Approximate values from a learned model for possibly hypothetical materials (not calculations)

ML-r2SCAN+U gives TaZrO4 [No. 109] a shear elastic modulus of 83 GPa.